{"compound": "Ga2AsP channel with an a-Y0.8Nb0.2O1.7 dielectric", "method": "ML-r2SCAN with hybrid band edges", "remark": "a learned potential made the glass; this method failed a lab check", "conduction band offset (insulator minus the semiconductor) [eV]": 1.10}
{"compound": "Si channel with an a-La0.7P0.3O1.8 dielectric", "method": "ML-r2SCAN with hybrid band edges", "remark": "a learned potential made the glass; this method failed a lab check", "conduction band offset (insulator minus the semiconductor) [eV]": 2.67}
{"compound": "SiGe3 channel with an a-Hf0.8Al0.2O1.9 dielectric", "method": "ML-r2SCAN with hybrid band edges", "remark": "a learned potential made the glass; this method failed a lab check", "conduction band offset (insulator minus the semiconductor) [eV]": 2.44}
{"compound": "4H-SiC channel with an a-Be0.7N0.3O1.45 dielectric", "method": "ML-r2SCAN with hybrid band edges", "remark": "a learned potential made the glass; this method failed a lab check", "conduction band offset (insulator minus the semiconductor) [eV]": 1.30}